Approximate values from a learned model:

Zr2CoAuS6 (Pc) by ML-r²SCAN => modulus of elasticity in tension 58 GPa
NaYS2 (R-3m) by ML-r²SCAN => atomic volume 22.7 Å³/atom
CaMn$_2$F$_6$ (Ccce, #68) by ML-r2SCAN+U shifted to the HSE06 gap => threshold energy for direct absorption of 1 per micrometer 6.50 eV
Y3Cu6Mg5 (Immm) by ML-r²SCAN => DFT+SOC formation energy -0.18 eV per atom
CdBeGe$_2$P$_4$ (Imma, #74), at 300 K by ML-r²SCAN => median τ of heat-carrying phonons 72 ps
BaYMg$_{17}$ (R3m, #160) by ML-r²SCAN => reflectance at the dip minimum 73.6 %
Y(SeO$_3$)H (P2$_1$/m, #11) by ML-r2SCAN+rVV10 shifted to the HSE06 gap => birefringence Δn at long wavelengths 0.116
SrNd2Ti3O10 (Cmcm) by ML-r²SCAN => 13 component of the elastic stiffness tensor in Voigt notation 112 GPa